Estimated by a model fitted to DFT

- α-Al2O3, Sn on Al's site next to Y on Al's site: estimated HSE06 neutral complex dissociation energy 0.13 eV
- diamond cubic Si [Fd-3m], interstitial C next to interstitial vanadium (V, which isn't a vacancy): ML-predicted HSE06 hybrid DFT association energy (positive = bound) for C_i[0] + vanadium_i[0] → (C_i-vanadium_i)[0] 2.29 eV
- 4H-SiC, H interstitial paired with the Au_Si substitutional defect at nearest-neighbour distance: ML-estimated HSE06 (remark: shallow levels aren't counted) -1/-2 ionization level above the VBM 2.34 eV
- zinc-blende CdTe [F-43m], 1NN complex of one Hf atom in place of a host Cd atom with Hf substituting for Cd: surrogate HSE06 neutral complex dissociation energy 0.24 eV
- 2H-WS2, F interstitial directly beside interstitial Cu: ML-estimated HSE06 binding energy in the neutral charge state 1.92 eV
- wurtzite ZnO, Zn_i-Zn_i complex: ML-HSE06 (remark: shallow levels aren't counted) thermodynamic +4/+2 level above the valence band 1.99 eV
- InGaZnO4 [P2/m], Be at an interstitial site directly beside the O_Zn substitutional defect, an ordered alloy: surrogate HSE06 complex binding energy for total charge 0 3.66 eV
- bixbyite In2O3 [Ia-3], one Ca atom in place of a host In atom paired with a single Cd atom replacing In at nearest-neighbour distance: ML-predicted HSE06 energy lowering upon pairing, Ca_In(-1) + Cd_In(-1) → Ca_In–Cd_In(-2) -0.4 eV